formula & method & remark & result \\
\hline
amorphous indium-germanium-tellurium (3 at.% In, 14 at.% Ge and 83 at.% Te) & ML-r2SCAN+rVV10 & a learned potential made the glass & Young's modulus 19.8 GPa \\
film of hexagonal Dy(101̄1) on zircon-type GdVO₄(110) & ML-r2SCAN+rVV10 with HSE06 band edges & this method failed a lab check; 4f levels left out & Schottky barrier to the conduction band 0.37 eV \\